Task: estimate the ML-r2SCAN meta-GGA result for the (012) surface of Ti4Ga (space group Imma).
Answer: vacuum work function 3.8 eV